Rough figures, taken from calculations and perturbed at random

approximate r2SCAN predicts that diffusing Ni interstitials with charge +2 in La2O3 (P-3m1) (hexagonal, unpaired electrons: 2) (remark: The lowest form's or the saddle's largest moves, in the smaller cell and then in HSE06, add up to over 0.8 Å, so HSE06's value is less sure) has an activation energy for migration (within the (0 0 1) plane) of 1.07 eV.
approximate HSE06 predicts that Mn migration by the interstitial mechanism in ZnTe (F-43m) (zinc-blende, charge +1, unpaired electrons: 4) has a migration barrier (in all three dimensions) of 0.29 eV.
approximate r2SCAN gives the +1 state of mobile interstitial Br in Cu2O (Pn-3m) (cuprite) (remark: The lowest form's or the saddle's largest moves, in the smaller cell and then in HSE06, add up to over 0.8 Å, so HSE06's value is less sure; At the lowest form the closed shell isn't the lowest electronic state; In r2SCAN, at the lowest form, the triplet lies only +0.01 eV from the closed shell before it relaxes, and no path was calculated in it) a diffusion barrier (in all three dimensions) of 0.1 eV.
approximate r2SCAN predicts that the +2 state of Ag atom at an interstitial site in SrTiO3 (I4/mcm) (tetragonal, unpaired electrons: 1) has a migration barrier (in all three dimensions) of 2.32 eV.